Zn0.4375Cd0.5625Se/Hg0.4375Cd0.25Mg0.3125S0.875Se0.125 heterojunction grown on InP(001) | ML-HSE06 with spin–orbit coupling (remark: this method failed a lab check) | hole barrier from the first layer into the second: 0.36 eV
GaAs0.5Sb0.5/Hg0.5Mg0.5S0.5625Se0.4375 heterojunction grown on InP(001) | ML-HSE06 with spin–orbit coupling (remark: this method failed a lab check) | hole barrier from the first layer into the second: 1.42 eV
InAs0.625P0.375/In0.1875Al0.5Ga0.3125As0.3125Sb0.6875 heterojunction grown on InP(001) | ML-HSE06 with spin–orbit coupling (remark: this method failed a lab check) | hole barrier from the first layer into the second: -0.51 eV
In0.1875Al0.8125P/In0.375Ga0.625As heterojunction grown on AlP(001) | ML-HSE06 with spin–orbit coupling (remark: this method failed a lab check) | hole barrier from the first layer into the second: -1.23 eV
In0.6875Al0.3125As/Zn0.375Cd0.1875Mg0.4375Se heterojunction grown on Al0.8125Ga0.1875Sb(001) | ML-HSE06 with spin–orbit coupling (remark: this method failed a lab check) | hole barrier from the first layer into the second: 0.97 eV
GaN/In0.1875Ga0.8125N heterojunction grown on In0.125Al0.875N(10−10) | ML-HSE06 with spin–orbit coupling (remark: this method failed a lab check) | hole barrier from the first layer into the second: -0.27 eV
In0.9375Ga0.0625P/In0.375Al0.375Ga0.25P on GaAs(001) | ML-HSE06 with spin–orbit coupling (remark: this method failed a lab check) | hole barrier from the first layer into the second: 0.33 eV
AlAs0.6875Sb0.3125/In0.8125Ga0.1875P on InP(110) | ML-HSE06 with spin–orbit coupling (remark: this method failed a lab check) | hole barrier from the first layer into the second: 0.30 eV
In0.9375Al0.0625As0.875Sb0.125/In0.625Al0.25Ga0.125Sb heterojunction grown on InAs(001) | ML-HSE06 with spin–orbit coupling (remark: this method failed a lab check) | hole barrier from the first layer into the second: -0.61 eV
Ge/In0.0625Al0.9375As0.5625Sb0.4375 heterojunction grown on In0.75Al0.25As(001) | ML-HSE06 with spin–orbit coupling (remark: this method failed a lab check) | hole barrier from the first layer into the second: 0.82 eV
InAs/Al0.125Ga0.875As0.25P0.75 heterojunction grown on InP(001) | ML-HSE06 with spin–orbit coupling (remark: this method failed a lab check) | hole barrier from the first layer into the second: 0.20 eV
Al0.8125Ga0.1875P/ZnS heterojunction grown on Al0.8125Ga0.1875P(001) | ML-HSE06 with spin–orbit coupling (remark: this method failed a lab check) | hole barrier from the first layer into the second: 0.66 eV
Si0.25Ge0.75/Si0.3125Ge0.5625Sn0.125 heterojunction grown on AlAs(001) | ML-HSE06 with spin–orbit coupling (remark: this method failed a lab check) | hole barrier from the first layer into the second: -0.17 eV
Cd0.125Mg0.875S0.9375Se0.0625/Si0.3125Ge0.6875 on Ge(110) | ML-HSE06 with spin–orbit coupling (remark: this method failed a lab check) | hole barrier from the first layer into the second: -2.41 eV
In0.5Ga0.5Sb/MgTe heterojunction grown on Zn0.125Cd0.875Te(001) | ML-HSE06 with spin–orbit coupling (remark: this method failed a lab check) | hole barrier from the first layer into the second: 1.52 eV
In0.25Al0.1875Ga0.5625As/AlAs0.375Sb0.625 heterojunction grown on ZnTe(001) | ML-HSE06 with spin–orbit coupling (remark: this method failed a lab check) | hole barrier from the first layer into the second: 0.06 eV
InSb/In0.5Al0.5As0.5Sb0.5 heterojunction grown on InP(001) | ML-HSE06 with spin–orbit coupling (remark: this method failed a lab check) | hole barrier from the first layer into the second: 0.85 eV
Al0.5Ga0.5N/Mg0.1875Cd0.1875Zn0.625O heterojunction grown on ZnO(0001) | ML-HSE06 with spin–orbit coupling (remark: this method failed a lab check) | hole barrier from the first layer into the second: -0.17 eV
GaAs0.3125P0.6875/GaAs0.75Sb0.25 on In0.0625Ga0.9375As(001) | ML-HSE06 with spin–orbit coupling (remark: this method failed a lab check) | hole barrier from the first layer into the second: -0.51 eV
In0.3125Al0.6875N/Al0.125Ga0.875N heterojunction grown on Al0.1875Ga0.8125N(0001) | ML-HSE06 with spin–orbit coupling (remark: this method failed a lab check) | hole barrier from the first layer into the second: 0.09 eV
Zn0.125Cd0.875Se/Zn0.4375Cd0.125Mg0.4375Se heterojunction grown on Zn0.25Cd0.75Se(001) | ML-HSE06 with spin–orbit coupling (remark: this method failed a lab check) | hole barrier from the first layer into the second: 0.27 eV
In0.1875Al0.125Ga0.6875As/Al0.4375Ga0.5625As0.8125Sb0.1875 heterojunction grown on GaAs(001) | ML-HSE06 with spin–orbit coupling (remark: this method failed a lab check) | hole barrier from the first layer into the second: -0.09 eV
Si0.75Ge0.125Sn0.125/Si0.5Ge0.5 heterojunction grown on Si0.21875Ge0.78125(001) | ML-HSE06 with spin–orbit coupling (remark: this method failed a lab check) | hole barrier from the first layer into the second: -0.04 eV
InAs0.6875P0.3125/Cd0.875Mg0.125S0.3125Se0.6875 heterojunction grown on GaSb(001) | ML-HSE06 with spin–orbit coupling (remark: this method failed a lab check) | hole barrier from the first layer into the second: 0.88 eV